Estimated by a model fitted to DFT

{"formula": "Pbca PdSe2(001) on Fm-3m CaS(100)", "xc": "ML-predicted r²SCAN+rVV10", "work of separation [J/m²]": 0.49}
{"formula": "Fm-3m Cu(111) on a R-3m Bi2GeTe4(0001) substrate", "xc": "ML-predicted r²SCAN+rVV10", "remark": "this method failed a lab check: work of separation", "work of separation [J/m²]": 1.07}
{"formula": "Pm-3m NbIr3(100) on a Pm-3n Mo3Ga(100) substrate", "xc": "ML-predicted r²SCAN+rVV10", "work of separation [J/m²]": 5.03}
{"formula": "P6/mmm HfB2(11-20) on a P42/nmc ZrO2(100) substrate", "xc": "ML-predicted r²SCAN+rVV10", "remark": "this method failed a lab check: work of separation", "work of separation [J/m²]": 3.34}
{"formula": "Al(001) in contact with CaMoO4(001) (scheelite structure)", "xc": "ML-predicted r²SCAN+rVV10", "remark": "this method failed a lab check: a work of adhesion's change between two substrates", "work of separation [J/m²]": 0.92}
{"formula": "P6222 TaGe2(0001) on a P63/mmc C(0001) substrate", "xc": "ML-predicted r²SCAN+rVV10", "work of separation [J/m²]": 0.74}
{"formula": "Pm-3m TiRe(111) on a Pm-3m ScPd3(110) substrate", "xc": "ML-predicted r²SCAN+rVV10", "work of separation [J/m²]": 4.48}
{"formula": "P6/mmm ThNi2(0001) on a Fddd Sc2Te3(001) substrate", "xc": "ML-predicted r²SCAN+rVV10", "remark": "this method failed a lab check: work of separation", "work of separation [J/m²]": 1.79}
{"formula": "Pm-3m PdCu3(110) on a P4/mbm Hf3Si2(110) substrate", "xc": "ML-predicted r²SCAN+rVV10", "work of separation [J/m²]": 4.42}
{"formula": "Fm-3m ThGe(100) on a Fm-3m Au(110) substrate", "xc": "ML-predicted r²SCAN+rVV10", "work of separation [J/m²]": 2.66}
{"formula": "Fddd TiSi2(001) on P4/nmm HfSiS(001)", "xc": "ML-predicted r²SCAN+rVV10", "work of separation [J/m²]": 0.91}
{"formula": "Pm-3m VIr3(110) on a Fd-3m ZrW2(110) substrate", "xc": "ML-predicted r²SCAN+rVV10", "work of separation [J/m²]": 6.85}